ML estimates (not calculations):

ML-r2SCAN meta-GGA gives non-crystalline Si65Ni35 (remark: a learned potential made the glass) a formation energy of -0.06 eV/atom.
ML-HSE06 + SOC predicts that the AlSb/Ga0.3125In0.6875As heterojunction, (001) orientation, at the in-plane lattice constant of In0.1875Al0.8125Sb (remark: this method failed a lab check) has an electron barrier from the first layer into the second of -1.48 eV.
ML-HSE06 hybrid DFT gives a zinc self-interstitial (Zn_{i}) in BeZn15O16 [Cm] (remark: further charges may be stable) a transition level above valence band (+1/0) of 2.73 eV.
ML-r2SCAN with HSE06 band edges gives a TiAl3/Si(001) Schottky junction, with Ge segregation (remark: this method failed a lab check) an electron barrier of 0.33 eV.
ML-r2SCAN meta-GGA gives YAsO4 [I41/amd] (temperature: 300) a mean lattice thermal conductivity with one isotope of each element at 300 K by the Boltzmann equation in r2SCAN of 13.2 W/(m K).
ML-r2SCAN with HSE06 band edges predicts that PtGe2 on AlGaN2(000-1) (remark: this method failed a lab check) has an electron barrier of 2.28 eV.
ML-r2SCAN with HSE06 band edges predicts that oxygen substituting for fluorine (O_{F}) in PtZnF6 [R-3] (in the growth regime where the defect forms most readily) (remark: further charges may be stable) has a formation energy with Fermi level in mid gap of 1.63 eV.
ML-r2SCAN meta-GGA gives Pa2ZnGe [Amm2] an estimated band gap of 0.00 eV.
ML-r2SCAN+U predicts that ZnMn2SnO6 [R3] has a hole mass of 1.24 m_e.
ML-r2SCAN meta-GGA gives a dilute Mg impurity in titanium [P4132] a heat of solution from its element of 0.62 eV.
ML-r2SCAN+rVV10 predicts that non-crystalline Hf0.56La0.44O0.781N0.666 (remark: a learned potential made the glass) has a formation energy of -2.76 eV/atom.
ML-r2SCAN+rVV10 predicts that a neutral selenium-site vacancy (V_{Se}) in BiRbSeS [F-43m] (Se-rich limit) has a defect formation energy of 2.44 eV.
ML-r2SCAN+rVV10 predicts that amorphous Si77Zr17Te6 oxide (remark: a learned potential made the glass) has a formation energy of -2.96 eV/atom.
ML-r2SCAN meta-GGA predicts that a NiCoFeV(010) slab [P2221] has a surface energy of 2.71 J/m2.
ML-r2SCAN+rVV10 predicts that the IrO2(101)/RuAl(110) interface (remark: this method failed a lab check) has a work of separation of 3.34 J/m².
ML-HSE06 hybrid DFT gives CaSO4 [Cmce] an electronic permittivity of 2.51.